Estimated by a model fitted to DFT

Within surrogate r2SCAN+rVV10, a film of TiC(100) on V(110) is found to have a work of separation of 4.39 J m⁻².
a film of TaIr3(111) on TiSb2(112) was studied in surrogate r2SCAN+rVV10, where its work of separation equals 3.23 J m⁻².
Within surrogate r2SCAN+rVV10, a film of NdZn(100) on TiPtSn(110) (remark: this method failed a lab check: work of separation) is found to have a work of separation of 2.76 J m⁻².
a film of CoB(110) on ScAl3(111) was studied in surrogate r2SCAN+rVV10, where its work of separation equals 3.62 J m⁻².
Within surrogate r2SCAN+rVV10, Fd-3m LaNi2(111) on P63mc CdSe(0001)B (remark: this method failed a lab check: work of separation) is found to have a work of separation of 2.14 J m⁻².
Within surrogate r2SCAN+rVV10, a film of MgO(100) on Rb2Se(111) is found to have a work of separation of 0.24 J m⁻².
a film of Mo(110) on TaC(100) was studied in surrogate r2SCAN+rVV10, where its work of separation equals 3.77 J m⁻².
Within surrogate r2SCAN+rVV10, Cu(001) on a delafossite-structured PtCoO2(11−20) substrate (remark: this method has passed no lab check, and failed one on pairs that react) is found to have a work of separation of 2.34 J m⁻².
a film of PaN(111) on Mg2Sn(111) was studied in surrogate r2SCAN+rVV10 (remark: this method failed a lab check: work of separation), where its work of separation equals 1.69 J m⁻².
a film of ZrTe3(001) on ZnFe2O4(100) was studied in surrogate r2SCAN+rVV10 (remark: this method failed a lab check: work of separation), where its work of separation equals 0.52 J m⁻².
P-3m1 PtSe2(0001) on Pm-3n V3Si(111) was studied in surrogate r2SCAN+rVV10, where its work of separation equals 2.77 J m⁻².
Within surrogate r2SCAN+rVV10, a film of Hf2Ge(112) on LuIr2(111) is found to have a work of separation of 5.24 J m⁻².
Within surrogate r2SCAN+rVV10, Pm-3m YZn(110) on Cmcm TiSi2(021) is found to have a work of separation of 2.96 J m⁻².
a film of Ru(0001) on ZnSiAs2(110) was studied in surrogate r2SCAN+rVV10 (remark: this method failed a lab check: work of separation), where its work of separation equals 2.74 J m⁻².
a film of WTe2(001) on MgO(100) was studied in surrogate r2SCAN+rVV10 (remark: this method failed a lab check: work of separation), where its work of separation equals 0.38 J m⁻².
a film of Si(110) on Lu2WO6(001) was studied in surrogate r2SCAN+rVV10, where its work of separation equals 1.9 J m⁻².
Within surrogate r2SCAN+rVV10, a film of In(110) on PtIn2(110) is found to have a work of separation of 1.47 J m⁻².
Within surrogate r2SCAN+rVV10, Immm Nb3B4(001) on Fm-3m Rh(111) is found to have a work of separation of 5.31 J m⁻².
a film of Cu(111) on CoGa3(100) was studied in surrogate r2SCAN+rVV10, where its work of separation equals 2.55 J m⁻².
Within surrogate r2SCAN+rVV10, a film of Zr2Se(100) on Er(10-10) is found to have a work of separation of 2.15 J m⁻².
Within surrogate r2SCAN+rVV10, a film of SrGa4(101) on Zr2InN(0001) is found to have a work of separation of 3.16 J m⁻².
F-43m AlSb(100) on R-3m CuRhO2(01-12) was studied in surrogate r2SCAN+rVV10, where its work of separation equals 2.03 J m⁻².
Pnnm RuP2(101) on Fm-3m CrN(100) was studied in surrogate r2SCAN+rVV10, where its work of separation equals 1.83 J m⁻².
Within surrogate r2SCAN+rVV10, a film of cubic TaN(100) on YbIn(110) is found to have a work of separation of 2.01 J m⁻².